# Properties predicted by machine learning for materials that may not exist (not simulated directly)

We ran ML-HSE06 on La on Ba's site in BaSe (Fm-3m) (remark: further charges may be stable) and found that its E(0/+) - E_VBM is 2.79 eV. When TcTi on ZrO₂ is calculated with ML-r2SCAN (remark: a learned potential made the glass), the rigid work of separation is 3.64 J/m^2. When Pb (001) deposited on MgGa₂O₄ (001) is calculated with ML-r²SCAN+rVV10 with HSE06 band edges, the electron barrier height is 1.33 eV. We ran ML-HSE06 on Co₂HfPd (P4mm, tetragonal) and found that its predicted energy gap is 0.00 eV. When crystalline Ir₃V on HfO₂ is calculated with ML-r2SCAN (remark: a learned potential made the glass; this method failed a lab check), the metal gate effective work function is 4.68 eV. We ran ML-r²SCAN+rVV10 on InSn₂Se₃ (I4/mmm, tetragonal) and found that its predicted energy gap is 0.00 eV. We ran an ML model of a dielectric-dependent hybrid + SOC on the PbHf₀.₅Ge₀.₅O₃/KNbO₃ heterojunction, pseudomorphic on KTaO₃(001) (remark: this method failed a lab check) and found that its conduction-band offset (KNbO₃ minus PbHf₀.₅Ge₀.₅O₃) is -0.97 eV. We ran ML-HSE06 on amorphous Si72Al21Sr7 oxide (remark: a learned potential made the glass) and found that its predicted bandgap energy with band tails included is 5.77 eV. When crystalline Ti3TaC4 on amorphous HfSiO4 is calculated with ML-r2SCAN (remark: a learned potential made the glass), the rigid work of separation is 0.99 J/m^2. When HfPt on HfSiO₄ is calculated with ML-r2SCAN (remark: a learned potential made the glass), the rigid work of separation is 2.38 J/m^2. When amorphous 82.4WO₃–13.5La₂O₃–4.1Al₂O₃ (mol%) is calculated with ML-r²SCAN+rVV10 (remark: a learned potential made the glass), the energy of formation is -2.62 eV/atom. We ran ML-r2SCAN on V₂NS (R3̄m, rhombohedral) and found that its formation energy from the elements is -1.14 eV/atom. We ran ML-r2SCAN on Ca₂Sc₄Al₃Zn₅Ga₃Ni (Amm2, orthorhombic) and found that its formation energy from the elements is -0.50 eV/atom. We ran ML-r²SCAN+rVV10 on cubic PbTe (110) with a trigonal SiTe₂ (0001) overlayer (remark: this method failed a lab check) and found that its separation work is 0.29 J/m^2. We ran ML-r2SCAN on the Ba₂MnTeO₆(011̄2) surface (R3̄m, rhombohedral) and found that its surface energy γ is 0.82 J/m^2. We ran ML-HSE06 on YTa₄Nb₄S₁₀ (P6̄, hexagonal) and found that its predicted energy gap is 0.00 eV. When HfAl₁₅Fe₇Si₂B₆ (P3, trigonal) is calculated with ML-r2SCAN, the K0 is 149 GPa. We ran ML-DD-RSH-CAM on a vacancy on the O sublattice in calcium pyrotantalate (Ca₂Ta₂O₇) (C2/m, monoclinic) (remark: further charges may be stable) and found that its E(0/+) - E_VBM is 5.27 eV. We ran ML-r²SCAN+rVV10 on the IrTe homobilayer (remark: this method failed a lab check) and found that its interfacial work of separation is 0.595 J/m^2. We ran ML-r2SCAN on CSb₃ (P3̄m1, trigonal) and found that its resistivity ρ at 300 K is 28.8 micro-ohm cm. When Ag(001) on Li-ended LiAlO2(101) (γ-LiAlO2 structure) is calculated with ML-r²SCAN+rVV10 (remark: this method failed a lab check), the ideal work of separation (W_sep) is 0.55 J/m^2. When the SrCrCuAs₂(1110) surface (I4̄m2, tetragonal) is calculated with ML-r2SCAN, the E_vac − EF is 3.79 eV. When C12H17N3O2 (P-1) is calculated with ML-r²SCAN+rVV10, the mh is 9.4 mₑ. When Cd₂NiH₈PdRu₂ (I4/mmm, tetragonal) is calculated with ML-r2SCAN, the shear modulus of elasticity is 44.4 GPa.